Surrogate-model predictions

Task: estimate the ML-predicted r2SCAN+rVV10 result for TaS₂(0001)/BaZnF₄(010) (remark: this method failed a lab check: work of separation).
Answer: interfacial work of separation 0.27 J/m²

Q: What does ML-predicted r2SCAN+rVV10 give for Pb(100)/BaNb₄O₆(001)?
A: The interfacial work of separation is 0.76 J/m².

Q: What does ML-predicted r2SCAN+rVV10 give for Pm-3m SmRh(100) on Pnma CaSnO3(010) (remark: this method failed a lab check: work of separation)?
A: The interfacial work of separation is 3.3 J/m².

Task: estimate the ML-predicted r2SCAN+rVV10 result for Cu₂GeTe₃(101)/Bi₂Ir₂O₇(111).
Answer: interfacial work of separation 1.45 J/m²